Crystal, Symmetry, Case, Functional, Remark, Result
EuBi2O4, Pnma, -, ML-DFT (r2SCAN), without LO-TO splitting, highest Γ-point phonon frequency 545 1/cm
MgGa2SiAs4, I-4, -, ML-hybrid DFT (HSE06), -, formation energy from the elements -0.39 eV per atom
MgSiAs2 (100) (I-42d) on top of GaF3 (01-12) (R-3c), -, -, ML-r²SCAN+rVV10, this method failed a lab check, work of interfacial separation 1.38 J/m²
amorphous Sb75Ti25 oxynitride with 34% N, -, -, an ML model of a learned potential, -, dens. 5.10 g/cm³
Fm-3m Li2O(111) on F-43m GaP(100), -, -, ML-r²SCAN+rVV10, this method failed a lab check, work of interfacial separation 0.88 J/m²
β-Ga1.25Al0.75O3–β-Ga0.75Al1.25O3 heterointerface on a (010) β-Al1.25Ga0.75O3 substrate, -, -, an ML model of a dielectric-dependent hybrid+SOC, this method failed a lab check, electron barrier from β-Al0.75Ga1.25O3 into β-Al1.25Ga0.75O3 0.55 eV
Al, Fm-3m, dilute Y solute, ML-DFT (r2SCAN), -, heat of solution with respect to the pure elemental solute -0.67 eV
KBiTe2(01-18) slab, R-3m, -, ML-r²SCAN+rVV10, -, surface formation energy 0.34 J/m²
Ba6Mg16Mn3Sn32, Cmmm, -, ML-DFT (r2SCAN), -, modulus of rigidity 23.2 GPa
YAg2InS4, P2/m, -, ML-hybrid DFT (HSE06), -, predicted bandgap 0.92 eV
TlAg2S3, P-3m1, -, ML-DFT (r2SCAN), -, predicted bandgap 0.00 eV
Co6H9W2O7F2, R3m, -, ML-r²SCAN+U, -, mh 9.8 mₑ